Estimates, from a fitted model

Columns: ML-estimated elastic constant C12 [GPa]; ML-estimated heat of formation [eV/atom]; ML-estimated bulk modulus [GPa]
K2SF6 = 14.0 -2.25 19
erbium thulium platinum oxide (Er1.88Tm0.12Pt2O7) = 150 -2.25 220
Mo3Sb6.4Te0.6 = 74 -0.13 110
magnesium iridium fluoride (Mg5Ir3F22) = 11.5 -2.68 32
lithium calcium fluoride (LiCaF3) = 39.9 -3.82 75
Rh3Mo7 = 209 -0.05 280
Mg3Al2Ge3O12 garnet = 111 -2.75 160
cesium nickel oxide (Cs2NiO2) (I4/mmm, tetragonal) = 17.5 -1.33 23
GdGaCu2 intermetallic = 68 -0.41 90
Al5Os3 intermetallic = 139 -0.56 220
Fe3Pb intermetallic = 69 0.17 90
lutetium germanide (LuGe2) = 57 -0.62 90
Eu6H4O23Ti6 = 84 -3.11 150
Rb3GeF7 = 19.9 -2.95 30
Ni0.47Cu0.53 intermetallic = 131 -0.01 160
SnTi (F-43m) = 75 -0.39 100
Na2SnI2Br4 = 9.2 -1.11 12
LiHCl2 = 14.8 -1.39 17
Al0.8In6.32Nb0.704Sc0.176 intermetallic = 43.4 -0.10 61
Pt2MnGa intermetallic = 157 -0.61 180
vanadium scandium fluoride (VScF6) = 10.3 -3.71 36
EuCo13 intermetallic = 96 -0.02 150
Al0.8Co6.32Rh0.0088W0.8712 intermetallic = 170 -0.10 210
Y0.8Lu0.2 = 28.9 -0.09 42